Neural-network predictions (not simulated directly).

ML-DFT (r2SCAN) run on FrEu3F10 (Fm-3m), at 300 K finished: lattice thermal conductivity (k_L) = 1.9 W/m-K
ML-DFT (r2SCAN) run on Ga3AlP4 (P-43m, No. 215), at 300 K finished: lattice thermal conductivity (k_L) = 60 W/m-K
ML-r2SCAN+U run on Ca3Co3Bi2PdO11 (C2/c, No. 15), at 300 K finished: lattice thermal conductivity (k_L) = 3.1 W/m-K
ML-r2SCAN+rVV10 run on SnGeS2 (Pmc2_1, No. 26), at 300 K finished: lattice thermal conductivity (k_L) = 2.6 W/m-K